Estimated by a model fitted to DFT

1. NbB2(11-20) (P6/mmm)/Y5Si3(0001) (P63/mcm) interface: estimated r2SCAN+rVV10 work of separation 2.77 J/m²
2. Be2C(111) (Fm-3m)/TlCl(110) (Pm-3m) interface: estimated r2SCAN+rVV10 work of separation 0.48 J/m²
3. Cd(0001) on N-terminated Ti3AlN(111): estimated r2SCAN+rVV10 (remark: this method has passed no lab check, and failed one on pairs that react) work of separation 1.5 J/m²
4. TmNiSb(100) (F-43m)/CdSe(100) (F-43m) interface: estimated r2SCAN+rVV10 work of separation 1.76 J/m²
5. FePt(100) (P4/mmm)/AuSn4(001) (Ccce) interface: estimated r2SCAN+rVV10 work of separation 2.92 J/m²
6. F-43m ScPtSb(110) on Fd-3m MgSc2S4(110): estimated r2SCAN+rVV10 work of separation 0.94 J/m²
7. P4/nmm Bi2OS2(001) on Immm RbO(013): estimated r2SCAN+rVV10 work of separation 0.22 J/m²
8. Ga(010) on Ni2Si(210): estimated r2SCAN+rVV10 (remark: this method has passed no lab check, and failed one on pairs that react) work of separation 2.66 J/m²
9. W2C(111) (Pbcn)/In(001) (I4/mmm) interface: estimated r2SCAN+rVV10 work of separation 2.76 J/m²
10. SrGa4(112) (I4/mmm)/BiSe2(100) (C2/m) interface: estimated r2SCAN+rVV10 (remark: this method failed a lab check: work of separation) work of separation 1.06 J/m²
11. CuAu(110) (P4/mmm)/PdGa(111) (P213) interface: estimated r2SCAN+rVV10 work of separation 2.69 J/m²
12. MgAu(110) (Pm-3m)/ThTe(100) (Pm-3m) interface: estimated r2SCAN+rVV10 work of separation 2.48 J/m²
13. Pm-3n Nb3Ge(111) on R-3m PtCoO2(0001): estimated r2SCAN+rVV10 work of separation 5.96 J/m²
14. CaTi2O4(001) (Cmcm)/CuSe2(001) (Pnnm) interface: estimated r2SCAN+rVV10 work of separation 1.69 J/m²
15. HoTe(100) (Fm-3m)/RbTbSe2(0001) (R-3m) interface: estimated r2SCAN+rVV10 (remark: this method failed a lab check: work of separation) work of separation 0.23 J/m²
16. R-3m NiCl2(0001) on Pm-3m KZnF3(100): estimated r2SCAN+rVV10 work of separation 0.36 J/m²
17. Tm(0001) (P63/mmc)/ThGe(100) (Fm-3m) interface: estimated r2SCAN+rVV10 work of separation 2.39 J/m²
18. C2/m AlNbO4(001) on Pnnm Bi2O2S(110): estimated r2SCAN+rVV10 work of separation 0.94 J/m²
19. NbIr(100) (P4/mmm)/BaMg2Sb2(10-11) (P-3m1) interface: estimated r2SCAN+rVV10 (remark: this method failed a lab check: work of separation) work of separation 2.25 J/m²
20. LaMg2(110) (Fd-3m)/ZnGa2O4(110) (Fd-3m) interface: estimated r2SCAN+rVV10 (remark: this method failed a lab check: work of separation) work of separation 3.32 J/m²
21. Mo(110) on B-terminated MgB2(0001): estimated r2SCAN+rVV10 (remark: this method has passed no lab check, and failed one on pairs that react) work of separation 6.21 J/m²
22. TcP3(100) (Pnma)/Ga2O3(10-11) (R-3c) interface: estimated r2SCAN+rVV10 work of separation 1.63 J/m²
23. MgTi2O5(001) (Cmcm)/CaPtO3(010) (Cmcm) interface: estimated r2SCAN+rVV10 work of separation 1.2 J/m²
24. BaSiO3(001) (P212121)/MgCN2(11-20) (R-3m) interface: estimated r2SCAN+rVV10 work of separation 0.9 J/m²
25. Os(10-10) (P63/mmc)/HfC(100) (Fm-3m) interface: estimated r2SCAN+rVV10 work of separation 3.6 J/m²
26. ZrGe2(001) (Cmcm)/NdCd(110) (Pm-3m) interface: estimated r2SCAN+rVV10 work of separation 2.08 J/m²
27. TiRu(110) (Pm-3m)/Zr(0001) (P63/mmc) interface: estimated r2SCAN+rVV10 work of separation 4.34 J/m²
28. Fm-3m NdSe(100) on P3121 BaZnO2(01-12): estimated r2SCAN+rVV10 (remark: this method failed a lab check: work of separation) work of separation 1.46 J/m²
29. RuO2(100) (P42/mnm)/Ni3Se2(10-11) (R32) interface: estimated r2SCAN+rVV10 work of separation 1.07 J/m²
30. ThTe(100) (Pm-3m)/TmN(100) (Fm-3m) interface: estimated r2SCAN+rVV10 (remark: this method failed a lab check: work of separation) work of separation 2.36 J/m²
31. F-43m TiCoSb(110) on P42/mnm TiO2(110): estimated r2SCAN+rVV10 work of separation 1.22 J/m²
32. TaN(11-20) (P-62m)/AgAlTe2(110) (I-42d) interface: estimated r2SCAN+rVV10 (remark: this method failed a lab check: work of separation) work of separation 0.87 J/m²